Machine-learning estimates for possibly hypothetical materials (not first-principles results).

Calculations on the (100) face of lanthanum oxide iodide (Imm2, #44) (from the bulk band edges) with ML-r2SCAN yield an E_vac − E_VBM of 6.06 eV.
With ML-r2SCAN, we obtain for the (010) face of LaSiAs₃ (Pna2₁, #33) a work function φ of 4.79 eV.
Calculations on LaY₂GaO₆ (P2₁, #4) (at 300 K) with ML-r2SCAN yield a lattice thermal conductivity without isotope scattering of 2.82 W/(m·K).
With ML-HSE06 + SOC, we obtain for the interface of GaAs₀.₂₅P₀.₅Sb₀.₂₅ with AlₓGa₁₋ₓAs (x = 0.6875), pseudomorphic on Al₀.₆₈₇₅Ga₀.₃₁₂₅As(001) (remark: this method failed a lab check) a CBO (Al₀.₆₈₇₅Ga₀.₃₁₂₅As − GaAs₀.₂₅P₀.₅Sb₀.₂₅) of -0.05 eV.
With ML-r2SCAN, we obtain for Ru₁₅ZnPt₅₆ (Cm, #8) an enthalpy of formation of -0.04 eV per atom.
Calculations on the (100) face of MgZrN₂ (Pna2₁, #33) (from the bulk band edges) with ML-r2SCAN yield an E_vac − E_VBM of 4.26 eV.
With ML-r²SCAN with HSE06's shift, we obtain for non-crystalline W₀.₅₉Nb₀.₄₁O₂.₇₉₅ (remark: a learned potential made the glass; this method failed a lab check) an estimated E_Tauc of 3.98 eV.
Calculations on Lu2Si3O7S2 (P21/m) with ML-HSE06 yield an enthalpy of formation of -2.85 eV per atom.
Calculations on a Li_Ta center in Li₈TaNb₇O₂₄ (R3, #146) (in the growth that favours it most) with ML-r²SCAN with HSE06 band edges (remark: further charges may be stable) yield a defect formation energy at mid-gap of 3.59 eV.
With ML-r²SCAN+rVV10, we obtain for the (0001) face of Ca₂LaNi₅ (P-3m1, #164) a work function φ of 2.97 eV.
Calculations on largely disordered Be₃Pt on a-HfO₂, with 4.5 O/nm² at the interface with ML-r2SCAN (remark: a learned potential made the glass) yield an unrelaxed interfacial separation energy per unit area of 3.99 J m-2.
Calculations on interstitial Mg in YSc3O6 (P21/m) with an ML model of the study of a defect (r²SCAN, against HSE06's band edges) (remark: further charges may be stable) yield a ΔHf of the defect at EF = E_VBM + Eg/2 in its most favorable growth limit of -1.28 eV.
Calculations on Y₆Sn₂GeSe₃ (F-43m, #216) with ML-r²SCAN+rVV10 yield a rigidity modulus of 38.2 GPa.
With ML-r2SCAN, we obtain for a-Nb₅₀Ni₄₃P₇ (remark: a learned potential made the glass) a mass density of 8.48 g/cm³.
With ML-HSE06, we obtain for the (110) face of ordered Ga₀.₈₇₅Al₀.₁₂₅As (F-43m, #216) (from the bulk band edges) an E_vac − E_VBM of 5.37 eV.
Calculations on 1L-PdSe₂ supported on VS₂ with ML-r²SCAN+rVV10 yield an unrelaxed separation energy per unit area of 0.30 J m-2.
With ML-r2SCAN, we obtain for ZrNi₂Ir (Pmmn, #59) a rigidity modulus of 79 GPa.
With ML-r²SCAN+rVV10, we obtain for Cs₂V₃O₅Cl₇ (P2₁2₁2₁, #19) an effective mass of holes of 10.7 mₑ.
Calculations on a V_S× center in GeLa₂S₄ (Pnma, #62) (S-rich) with ML-r2SCAN yield a defect formation enthalpy ΔHf of 3.26 eV.
Calculations on the (001) face of ScRh₂B₂ (Fddd, #70) with ML-RPBE yield a DFT-RPBE adsorption energy E_ads of O of -1.47 eV.
Calculations on Y₃ScNi₃Pt (Pmm2, #25) with ML-r2SCAN yield a rigidity modulus of 25.0 GPa.
With ML-r²SCAN with HSE06's shift, we obtain for amorphous N59Ti28Ba13 oxide (remark: a learned potential made the glass; this method failed a lab check) an estimated E_Tauc of 4.01 eV.
With an ML model of a dielectric-dependent hybrid + SOC, we obtain for the interface of KₓNa₁₋ₓTaO₃ (x = 0.5) with PbTiO₃, pseudomorphic on BiAl₀.₂₅Sc₀.₇₅O₃(001) (remark: this method failed a lab check) a VBO (K₀.₅Na₀.₅TaO₃ − PbTiO₃) of -1.28 eV.
With ML-r2SCAN, we obtain for RuPt2Zn2 (Cmmm) an estimated band-gap energy of 0.00 eV.